Learned estimates of DFT results

ML-r²SCAN+rVV10 run on amorphous Hf–P–Te (6 at.% Hf, 64 at.% P and 30 at.% Te) (remark: a learned potential made the glass) finished: formation energy = 0.02 eV/atom
ML-r²SCAN+rVV10 run on amorphous zinc silicon aluminum tantalum oxide (Si/(Zn+Si+Al+Ta) = 0.31, Al/(Zn+Si+Al+Ta) = 0.15, Ta/(Zn+Si+Al+Ta) = 0.1) (remark: a learned potential made the glass) finished: formation energy = -2.52 eV/atom
ML-r²SCAN+rVV10 run on amorphous As–Sb–Se (13 at.% As, 6 at.% Sb and 81 at.% Se) (remark: a learned potential made the glass) finished: formation energy = 0.02 eV/atom
ML-r²SCAN run on amorphous Co–Fe–B–P (61 at.% Co, 16 at.% Fe, 16 at.% B and 7 at.% P) (remark: a learned potential made the glass) finished: formation energy = -0.04 eV/atom
ML-r²SCAN+rVV10 run on amorphous hafnium silicon magnesium oxide (Si/(Hf+Si+Mg) = 0.34, Mg/(Hf+Si+Mg) = 0.12) (remark: a learned potential made the glass) finished: formation energy = -3.38 eV/atom
ML-r²SCAN+rVV10 run on amorphous Zr–Si–Se (19 at.% Zr, 5 at.% Si and 76 at.% Se) (remark: a learned potential made the glass) finished: formation energy = -0.67 eV/atom
ML-r²SCAN+rVV10 run on amorphous aluminum potassium silicon oxide (K/(Al+K+Si) = 0.19, Si/(Al+K+Si) = 0.11) (remark: a learned potential made the glass) finished: formation energy = -3.07 eV/atom
ML-r²SCAN run on amorphous Fe–Mo–B (70 at.% Fe, 15 at.% Mo and 15 at.% B) (remark: a learned potential made the glass) finished: formation energy = 0.13 eV/atom
ML-r²SCAN+rVV10 run on amorphous aluminum hafnium titanium lanthanum oxide (Hf/(Al+Hf+Ti+La) = 0.35, Ti/(Al+Hf+Ti+La) = 0.17, La/(Al+Hf+Ti+La) = 0.04) (remark: a learned potential made the glass) finished: formation energy = -3.46 eV/atom
ML-r²SCAN+rVV10 run on amorphous magnesium hafnium silicon titanium oxide (Hf/(Mg+Hf+Si+Ti) = 0.15, Si/(Mg+Hf+Si+Ti) = 0.09, Ti/(Mg+Hf+Si+Ti) = 0.03) (remark: a learned potential made the glass) finished: formation energy = -3.11 eV/atom
ML-r²SCAN+rVV10 run on amorphous hafnium zirconium tantalum aluminum oxide (Zr/(Hf+Zr+Ta+Al) = 0.27, Ta/(Hf+Zr+Ta+Al) = 0.23, Al/(Hf+Zr+Ta+Al) = 0.18) (remark: a learned potential made the glass) finished: formation energy = -3.45 eV/atom
ML-r²SCAN run on amorphous Co–Fe–Si–B (43 at.% Co, 38 at.% Fe, 4 at.% Si and 15 at.% B) (remark: a learned potential made the glass) finished: formation energy = 0.00 eV/atom
ML-r²SCAN run on amorphous Co–Fe–Zr–B (43 at.% Co, 16 at.% Fe, 11 at.% Zr and 30 at.% B) (remark: a learned potential made the glass) finished: formation energy = -0.13 eV/atom
ML-r²SCAN+rVV10 run on amorphous As–Te–Se (24 at.% As, 57 at.% Te and 19 at.% Se) (remark: a learned potential made the glass) finished: formation energy = 0.09 eV/atom
ML-r²SCAN+rVV10 run on amorphous aluminum germanium oxide (Ge/(Al+Ge) = 0.13) (remark: a learned potential made the glass) finished: formation energy = -2.99 eV/atom
ML-r²SCAN+rVV10 run on amorphous niobium calcium oxide (Ca/(Nb+Ca) = 0.06) (remark: a learned potential made the glass) finished: formation energy = -2.87 eV/atom